Surrogate-model predictions

- GeO2 in P42/mnm, Sb migration by the interstitial mechanism, rutile, charge +3: ML-predicted r2SCAN migration barrier 1.94 eV
- zinc-blende boron nitride, interstitial Cr (Cr_i) diffusion, net charge 0: surrogate r2SCAN migration barrier 2.08 eV
- 3C-carborundum, interstitial Cu (Cu_i) diffusion, doubly positive: ML-HSE06 migration barrier 2.01 eV
- fcc metallic silver, vacancy-mediated Na diffusion on the Ag sublattice: ML-predicted r2SCAN migration barrier 0.95 eV
- tetragonal zirconium oxide, interstitial Cl (Cl_i) diffusion, triply positive: surrogate r2SCAN migration barrier 1.8 eV
- diamond-cubic carbon, vacancy-mediated Br diffusion on the C sublattice, singly positive: ML-predicted HSE06 migration barrier 9.48 eV
- wurtzite zinc monoxide, vacancy-mediated C diffusion on the O sublattice, doubly negative: ML-r2SCAN migration barrier 2.73 eV
- fluorite-type calcium difluoride, interstitial Zr (Zr_i) diffusion, doubly positive: ML-predicted r2SCAN migration barrier 2.03 eV
- rutile tin(IV) oxide, interstitial Ta (Ta_i) diffusion, net charge +4: estimated HSE06 migration barrier 1.31 eV
- Ge in Fd-3m, Ta migration by the interstitial mechanism, diamond-cubic, charge +1: ML-estimated HSE06 migration barrier 1.59 eV
- GaAs in F-43m, Li migration by the vacancy mechanism, zinc-blende, on Ga's site, paired with a vacancy of Ga, charge -5: estimated HSE06 migration barrier 1.77 eV
- rhombohedral lithium metatantalate, interstitial Ga (Ga_i) diffusion, singly positive: ML-predicted r2SCAN migration barrier 1.21 eV
- orthorhombic nickel monosilicide, vacancy-mediated Cd diffusion on the Si sublattice: ML-estimated r2SCAN migration barrier 1.96 eV
- rutile titanium(IV) oxide, interstitial Cu (Cu_i) diffusion, triply positive: ML-estimated r2SCAN migration barrier 0.47 eV
- AlN in P63mc, As migration by the interstitial mechanism, wurtzite, charge +3: ML-predicted r2SCAN migration barrier 1.54 eV
- garnet Y3Al5O12, interstitial S (S_i) diffusion, doubly negative: ML-r2SCAN migration barrier 0.94 eV
- rhombohedral yttrium oxide fluoride, vacancy-mediated As diffusion on the Y sublattice, triply negative: ML-predicted HSE06 migration barrier 2.9 eV
- β-gallia, interstitial Ge (Ge_i) diffusion, net charge 0: estimated r2SCAN migration barrier 0.58 eV
- ZnTe in F-43m, Ta migration by the vacancy mechanism, zinc-blende, on Zn's site, paired with a vacancy of Zn, charge +1: estimated HSE06 migration barrier 1.64 eV
- WSe2 in P63/mmc, P migration by the interstitial mechanism, bulk 2H, charge -1: ML-estimated HSE06 migration barrier 1.28 eV
- fcc metallic rhodium, vacancy-mediated Sc diffusion on the Rh sublattice: surrogate r2SCAN migration barrier 1.92 eV
- cuprite dicopper oxide, interstitial Fe (Fe_i) diffusion, triply positive: ML-predicted r2SCAN migration barrier 0.61 eV
- zinc-blende aluminium arsenide, interstitial Sb (Sb_i) diffusion, singly positive: estimated r2SCAN migration barrier 1.07 eV
- zinc-blende cadmium(II) telluride, interstitial Co (Co_i) diffusion, singly positive: ML-r2SCAN migration barrier 0.49 eV